Estimates, from a fitted model

Columns: ML-estimated band gap [electronvolts]; ML-estimated characteristic Debye temperature [K]
KPrSe$_{4}$ 1.6 210
Cd$_{0.72}$Mg$_{0.28}$Te 2.0 160
Zn0.2Cu1.8SiO4 2.7 490
Y(ZnP)2 1.1 380
CrOsSe 0.76 270
Dy$_{2}$S$_{1.2}$O$_{1.8}$ 4.2 370
Ba$_{4}$LaEr$_{6}$AlSe$_{16}$ 2.1 220
RbEuSiS4 1.8 210
Br2CsI 2.5 100
KCo$_{2}$AuCl$_{2}$O$_{3}$ 2.3 220
Sn0.04TePb0.96 0.26 170
Mg3V6TeH12O15 1.9 530
Rb$_{2}$Mo$_{0.99}$V$_{0.01}$SO$_{6}$ 3.6 230
Na$_{2}$SiTeO$_{6}$ 4.5 520
FeCoO3 1.5 580
CsRb$_{6}$Ag$_{3}$I$_{4}$Br$_{6}$ 3.3 120
orthorhombic perovskite HoGaO$_{3}$ 5.4 510
MnAg$_{4}$As$_{2}$S$_{6}$ 1.8 190
Sr2Zn9C2N10 2.5 380
Sb$_{3}$S$_{4}$ 1.7 210
K$_{2}$FeGe$_{0.9}$Sn$_{2.1}$Se$_{8}$ 1.6 160
Cu0.9Ni0.1ZnC4N4 4.2 220
As$_{0.56}$P$_{0.44}$ 0.16 250
LaSrAsO 1.6 280
Mg$_{2}$Ga$_{2}$Se$_{3}$O$_{2}$ 2.9 280
K$_{2}$NaMnF$_{6}$ 3.2 370
FeGeSF5 3.3 300
TbO$_{6}$SbSr$_{2}$ 4.0 460
CsLaMgSe₃ 3.1 170
Sr$_{6}$Al$_{4}$B$_{14}$O$_{33}$ 5.6 510
Ca$_{0.33}$Eu$_{0.001}$MgGe$_{2.669}$S$_{6}$ 2.6 290
Nb2.9Ta0.1Sb2Te5 0.36 300